Surrogate-model predictions for materials that may not exist (not first-principles results)

zirconium niobium oxide (ZrNbO4) (space group I41md) by ML-r2SCAN -> hole mass 2.11 m_e
Sb2OTe2 (space group P-1) by ML-r2SCAN+rVV10 -> hole mass 0.52 m_e
CsNiO2 (space group I-42m) by ML-r2SCAN+U -> hole mass 3.7 m_e
barium magnesium cadmium telluride (BaMgCd4Te6) (space group P-3) by ML-r2SCAN -> hole mass 0.78 m_e
Sr7Pt4O15 (space group Pc) by ML-r2SCAN -> hole mass 6.8 m_e
Sc6Si10O29 (space group C2) by ML-r2SCAN -> hole mass 9.4 m_e
Tl2UI2Br4 (space group C2/m) by ML-r2SCAN+U+rVV10 -> hole mass 5.9 m_e
KTlGeSeO2 (space group P-1) by ML-r2SCAN+rVV10 -> hole mass 1.41 m_e
Y8Al8Ge7PbO40 (space group P4mm) by ML-r2SCAN -> hole mass 2.98 m_e
LaSeF (space group Im-3m) by ML-r2SCAN -> hole mass 0.79 m_e
PbBiO2F (space group Cmcm) by ML-r2SCAN -> hole mass 1.98 m_e
PbUV2O9 (space group P21/c) by ML-r2SCAN -> hole mass 4.3 m_e